Machine-learning estimates, not calculations

surrogate HSE06 predicts that an interstitial K atom immediately neighbouring Al on the C sublattice in 4H-SiC has a binding energy (positive if they attract) (between neutral defects) of 2.63 eV. ML-predicted HSE06 predicts that P in place of one Si atom next to an extra, interstitial H atom in α-quartz SiO2 (remark: shallow levels aren't counted) has a location of ε(+2/0) above the valence band edge of 3.31 eV. ML-estimated r2SCAN predicts that Fe on the Al site paired with a Al vacancy [-2] in θ-Al2O3 has a migration enthalpy of 2.81 eV. ML-predicted HSE06 gives B on Mg's site next to C on O's site in rock-salt MgO (remark: shallow levels aren't counted) a ε(0/-1) − E_V of 3.54 eV. ML-HSE06 gives an Al atom occupying a Cu site next to a H interstitial in Cu2O (space group Pn-3m) (remark: shallow levels aren't counted) a +2/+1 thermodynamic level (from VBM) of 0.08 eV. ML-HSE06 predicts that a copper atom at an interstitial site beside a sulfur atom occupying a silicon site in silicon has a fixed-charge binding energy (q = +1) of 0.94 eV. ML-estimated HSE06 gives La on Zr's site next to a vacancy of Hf in HfZrO4 (space group Pc) (an ordered alloy) (remark: shallow levels aren't counted) a transition level for 0/-1 relative to the VBM of 1.08 eV. ML-predicted r2SCAN gives Ta in interstitial configuration [+2] in WS2 (space group P63/mmc) (bulk 2H) a hopping barrier for long-range diffusion of 1.4 eV. estimated HSE06 predicts that a complex of Mo replacing a Hf atom and W on the Hf site in monoclinic HfO2 (space group P21/c) has a defect-pair binding energy for Mo_Hf(+1) + W_Hf(+1) → Mo_Hf–W_Hf(+2) of -0.01 eV. surrogate HSE06 predicts that the Mo_Al substitutional defect as a nearest neighbour of an interstitial H atom in wurtzite AlN has a binding energy (positive if they attract) (Fermi level at the conduction band's bottom) of 0.2 eV. surrogate HSE06 gives Na at a site normally held by Zn and Na at a site normally held by Zn side by side in wurtzite ZnO a binding energy when E_F lies at the valence band's top of -0.07 eV. ML-predicted HSE06 predicts that B_i in the 0 charge state in Si3N4 (β-phase) has a kinetic barrier to long-range diffusion of 1.08 eV.